Machine-learning estimates, not calculations

hexagonal La2O3, +2 state of interstitially diffusing Ag / ML-estimated r2SCAN / hopping barrier for long-range diffusion 1.05 eV